formula	space group	theory	zero point energy [meV/atom]
ordered In<sub>0.25</sub>Ga<sub>0.75</sub>N	No. 8	ML-r2SCAN	73.3